Surrogate-model predictions for known or invented materials (not calculations)

ML-r2SCAN predicts that the crystalline Os3Ru–amorphous HfSiO4 interface (remark: a learned potential made the glass; this method failed a lab check) has a gate electrode EWF of 4.92 eV.
ML-r2SCAN predicts that the largely disordered AgRe–amorphous ZrO2 interface (remark: a learned potential made the glass; this method failed a lab check) has a gate electrode EWF of 4.01 eV.
ML-r2SCAN predicts that the Pb3Tc–amorphous HfO2 interface, with 4.5 O/nm² at the interface (remark: a learned potential made the glass; this method failed a lab check) has a gate electrode EWF of 4.63 eV.
ML-r2SCAN predicts that LaSb on amorphous Al2O3 (remark: a learned potential made the glass; this method failed a lab check) has a gate electrode EWF of 3.38 eV.
ML-r2SCAN gives the largely disordered Ca–amorphous Al2O3 interface, with 7 O/nm² at the interface (remark: a learned potential made the glass; this method failed a lab check) a gate electrode EWF of 3.11 eV.
ML-r2SCAN gives crystalline NbZrN2 on amorphous ZrO2 with 4.5 O/nm² between them (remark: a learned potential made the glass; this method failed a lab check) a gate electrode EWF of 4.31 eV.
ML-r2SCAN predicts that the PdSi–amorphous SiO2 interface (remark: a learned potential made the glass; this method failed a lab check) has a gate electrode EWF of 4.37 eV.
ML-r2SCAN predicts that crystalline NbWC2 on amorphous HfO2 (remark: a learned potential made the glass; this method failed a lab check) has a gate electrode EWF of 4.17 eV.
ML-r2SCAN gives the crystalline W3ZrN4–amorphous ZrO2 interface (remark: a learned potential made the glass; this method failed a lab check) a gate electrode EWF of 4.24 eV.
ML-r2SCAN predicts that crystalline TiAlN2 on amorphous HfSiO4 with 7 O/nm² between them (remark: a learned potential made the glass; this method failed a lab check) has a gate electrode EWF of 5.98 eV.
ML-r2SCAN predicts that ZrTi3 on amorphous ZrO2 (remark: a learned potential made the glass; this method failed a lab check) has a gate electrode EWF of 3.72 eV.
ML-r2SCAN predicts that the crystalline Mo3WN4–amorphous HfO2 interface, with 7 O/nm² at the interface (remark: a learned potential made the glass; this method failed a lab check) has a gate electrode EWF of 5.35 eV.
ML-r2SCAN gives the HfFe–amorphous Al2O3 interface (remark: a learned potential made the glass; this method failed a lab check) a gate electrode EWF of 3.67 eV.
ML-r2SCAN predicts that the crystalline Ti3TaC4–amorphous ZrO2 interface, with 7 O/nm² at the interface (remark: a learned potential made the glass; this method failed a lab check) has a gate electrode EWF of 3.70 eV.
ML-r2SCAN predicts that the AlW–amorphous HfSiO4 interface (remark: a learned potential made the glass; this method failed a lab check) has a gate electrode EWF of 3.99 eV.
ML-r2SCAN predicts that the largely disordered VZr–amorphous HfO2 interface (remark: a learned potential made the glass; this method failed a lab check) has a gate electrode EWF of 3.55 eV.